CaSO₄·H₂O (P1̄)
functional: ML-r2SCAN
shear modulus: 24.8 GPa

Lu2RuPt3Ti4 (P-4m2)
functional: ML-r2SCAN, quasi-harmonic to first order
mean linear thermal expansion at 300 K by r2SCAN: 8.2 10⁻⁶/K

TiZr₂Lu₅N₈ (P3̄m1)
functional: ML-HSE06
estimated band gap: 0.00 eV

GaN channel with a SrLaO₄ dielectric
functional: ML-r2SCAN with hybrid band edges
remark: a learned potential made the glass; this method failed a lab check
electron barrier: 1.76 eV

(100)-oriented HfZr₂O₆ surface (P2₁/c)
functional: ML-r2SCAN
surface energy: 1.45 J/m²

Co₆TmSi₄ (P6̄m2)
functional: ML-r2SCAN
bulk modulus: 199 GPa

interface between Ni(001) and Li₃PO₄(010) (lithiophosphate structure)
functional: ML-r2SCAN+rVV10 with HSE06 band edges
electron barrier: 4.11 eV

AlTi4N3 (P3121)
functional: ML-r2SCAN
bulk modulus: 209 GPa